Values estimated by a neural network for known or invented materials:

We ran ML-r2SCAN meta-GGA on BaCaU$_{2}$O$_{8}$ in R-3m and found that its effective mass of electrons is 7 m_0. When SrCaLaBiO6 in Pc is calculated with ML-r2SCAN meta-GGA, the effective mass of electrons is 0.9 m_0. We ran ML-r2SCAN meta-GGA on Zn$_{3}$CoTaN$_{4}$ in Cmm2 and found that its effective mass of electrons is 1.5 m_0. We ran ML-r2SCAN+rVV10 on C$_{16}$H$_{17}$AlBrNSe in P-1 and found that its effective mass of electrons is 6 m_0. We ran ML-r2SCAN meta-GGA on Ba$_{2}$AlTaO$_{6}$ (barium aluminum tantalate) in Fm-3m and found that its effective mass of electrons is 1.1 m_0. When Rb3Tl3PbS8 in P4332 is calculated with ML-r2SCAN meta-GGA, the effective mass of electrons is 0.4 m_0. When Mg2Sc2Te5 in C2/c is calculated with ML-r2SCAN+rVV10, the effective mass of electrons is 0.7 m_0. When NaV$_{3}$Ag$_{2}$F$_{18}$ in R-3 is calculated with ML-r2SCAN meta-GGA, the effective mass of electrons is 21 m_0. When BiMoO$_{4}$F in P2$_{1}$/c is calculated with ML-r2SCAN meta-GGA, the effective mass of electrons is 2.1 m_0. When Al$_{2}$GeS in I-42d is calculated with ML-r2SCAN meta-GGA, the effective mass of electrons is 0.4 m_0. When LiTmPtSn in F-43m is calculated with ML-r2SCAN meta-GGA, the effective mass of electrons is 0.8 m_0. We ran ML-r2SCAN+rVV10 on BaY$_{2}$Ge$_{2}$Te$_{4}$Se$_{5}$ in Pnma and found that its effective mass of electrons is 0.5 m_0. We ran ML-r2SCAN+rVV10 on Mg$_{2}$PbCl$_{6}$ in P-31m and found that its effective mass of electrons is 1.1 m_0. We ran ML-r2SCAN meta-GGA on Li2Hf3OF12 in R3m and found that its effective mass of electrons is 15 m_0. When Na4Mg2GaF11 in P-43m is calculated with ML-r2SCAN meta-GGA, the effective mass of electrons is 0.6 m_0. When O12H14N2 in P21 is calculated with ML-r2SCAN+rVV10, the effective mass of electrons is 11 m_0.